Surrogate-model predictions

With ML-estimated r2SCAN, we obtain for vacancy-mediated Ni_Ga (V_Ga partner) in the -4 charge state in GaN (wurtzite) an energy barrier for diffusion (excluding formation) of 2.02 eV. Calculations on Nb in interstitial configuration in the +2 charge state in ZrO2 (monoclinic) with surrogate r2SCAN yield a migration barrier of 2.6 eV. With ML-predicted r2SCAN, we obtain for the Y interstitial with charge +3 in α-quartz SiO2 a rate-limiting migration barrier of 0.6 eV. With surrogate r2SCAN, we obtain for the interstitial W atom, q = +2 in GaAs in F-43m (zinc-blende) a rate-limiting migration barrier of 1.18 eV. Calculations on the As interstitial, q = +5 in Al2O3 in C2/m (θ-phase) with surrogate r2SCAN yield a migration barrier of 2.22 eV. With ML-r2SCAN, we obtain for the As_F-V_F pair carrying total charge -1 in CaF2 (fluorite-type) a hopping barrier for long-range diffusion of 2.14 eV. With ML-predicted r2SCAN, we obtain for Pd_i(0) in GeO2 (rutile) a migration barrier of 0.41 eV. With surrogate r2SCAN, we obtain for Pd_i(0) in zinc-blende GaSb a kinetic barrier to long-range diffusion of 0.3 eV. With estimated HSE06, we obtain for As migration by the vacancy mechanism in ZnO in P63mc (wurtzite, on Zn's site, paired with a vacancy of Zn, charge +1) a diffusion barrier of 2.27 eV. With estimated HSE06, we obtain for nitrogen migration by the interstitial mechanism in YOF in R-3m (rhombohedral, charge +1) an energy barrier for diffusion (excluding formation) of 1.56 eV. With surrogate HSE06, we obtain for W migration by the vacancy mechanism in SiC in F-43m (3C, on C's site, paired with a vacancy of C, charge +2) a hopping barrier for long-range diffusion of 5.66 eV. Calculations on K on Cd moving with a neighbouring V_Cd in the -3 charge state in CdTe in F-43m (zinc-blende) with estimated r2SCAN yield a rate-limiting migration barrier of 1.53 eV. With ML-r2SCAN, we obtain for the +1 state of Cl(O) diffusing via V(O) in tetragonal SrTiO3 a rate-limiting migration barrier of 2.06 eV. With ML-r2SCAN, we obtain for Mo on interstitial sites carrying total charge +3 in zinc-blende ZnSe a hopping barrier for long-range diffusion of 1.29 eV. With ML-r2SCAN, we obtain for Ge migration by the interstitial mechanism in GaP in F-43m (zinc-blende, charge 0) a kinetic barrier to long-range diffusion of 0.76 eV. Calculations on C on interstitial sites with charge +2 in Si3N4 in P63/m (β-phase) with ML-estimated r2SCAN yield a migration enthalpy of 0.8 eV.